formula  space group  theory  result
SbAs₃O₁₀  P4, No. 75  ML-r2SCAN+U  bulk modulus 105 GPa
Bi₂ScRhO₈  P4/n, No. 85  ML-r²SCAN  bare plasma frequency ωpl 1.08 eV